Surrogate-model predictions

monoclinic HfO2 (P21/c), Zr on Hf's site next to interstitial H by surrogate DFT-HSE06 (remark: shallow levels aren't counted) -> (1-/1+) transition level below the conduction band 1.69 eV
theta-Al2O3, hafnium–lanthanum defect pair (Hf_{Al}–La_{Al}) by surrogate DFT-HSE06 (remark: shallow levels aren't counted) -> (1+/2+) double donor level below the conduction band 6.33 eV